Estimates, from a fitted model

Each compound, then its ML-estimated lattice constant a [angstroms]
tetragonal CuErSb<sub>2</sub> (P4/nmm, #129), 4.224
rhombohedral BeNa<sub>4</sub>P<sub>2</sub> (R-3m, #166), 4.923
cubic RbCl<sub>0.31</sub>Br<sub>0.69</sub> (Fm-3m, #225), 6.92
trigonal EuCa<sub>2</sub>Bi<sub>2</sub> (P-3m1, #164), 5.093
Pm-3m TlZn3Te, 4.780
tetragonal C<sub>2</sub>GeH<sub>6</sub>S (P4<sub>1</sub>2<sub>1</sub>2, #92), 9.15
tetragonal Ca<sub>6</sub>Cu<sub>9</sub>Li<sub>5</sub>O<sub>29</sub>Y<sub>6</sub> (P4/mmm, #123), 3.724
cubic Co<sub>2</sub>FeHf (Fm-3m, #225), 5.616
tetragonal ordered Zn<sub>0.5</sub>Hg<sub>0.5</sub>As<sub>2</sub>C<sub>2</sub>O<sub>2</sub> (I-4, #82), 10.78
rhombohedral La<sub>6</sub>K<sub>3</sub>BrO<sub>10</sub> (R3m, #160), 7.00
cubic Pt<sub>4</sub>Sc<sub>11</sub> (Fm-3m, #225), 9.01
rhombohedral Zr<sub>3</sub>Y<sub>5</sub>N<sub>8</sub> (R-3m, #166), 3.632
rhombohedral Al<sub>2</sub>BaSe<sub>4</sub> (R-3m, #166), 7.86
tetragonal Tb<sub>0.75</sub>Pr<sub>0.25</sub>OsPO (P4/nmm, #129), 4.039
tetragonal Zn<sub>12</sub>Nd (I4/mmm, #139), 9.97
cubic Tl<sub>20</sub>Os<sub>2</sub>Nd (Fd-3m, #227), 10.85
trigonal GaK<sub>5</sub>Sb<sub>2</sub>O<sub>8</sub>F<sub>2</sub> (P3, #143), 7.51
P63/mmc Ba6H2V2Ru2O17, 6.59
cubic Sr<sub>8</sub>Ga<sub>7.1</sub>Si<sub>38.9</sub> (Pm-3n, #223), 10.23
P4/nmm Au2CaPb2, 5.117
tetragonal MnSrSi (P4/nmm, #129), 4.329
tetragonal Cu<sub>7</sub>KS<sub>4</sub> (P4/n, #85), 8.03
tetragonal TbNaTe<sub>4</sub> (P4/nbm, #125), 7.04
hexagonal Nb<sub>2</sub>N<sub>0.9</sub>As<sub>0.1</sub>C (P6<sub>3</sub>/mmc, #194), 3.103
cubic Pb<sub>0.8</sub>Sr<sub>0.2</sub>Zr<sub>0.475</sub>Ti<sub>0.525</sub>O<sub>3</sub> (Pm-3m, #221), 4.004
R-3 CaTi(FeO3)2, 5.195
cubic Pd<sub>2</sub>Hf<sub>4</sub>O (Fd-3m, #227), 12.92
tetragonal NdLiO<sub>2</sub> (I4<sub>1</sub>/amd, #141), 4.948
tetragonal TiTl<sub>3</sub>F<sub>7</sub> (P4/mbm, #127), 8.41
cubic K<sub>2</sub>Mg<sub>0.98</sub>Sn<sub>3</sub>Hg<sub>0.02</sub>S<sub>8</sub> (Fd-3m, #227), 10.67
GdNi<sub>9</sub>Ge<sub>4</sub> (gadolinium nickel germanide) (I4/mcm, no. 140), 7.41
rhombohedral PtMgCa<sub>3</sub>O<sub>6</sub> (R-3c, #167), 8.98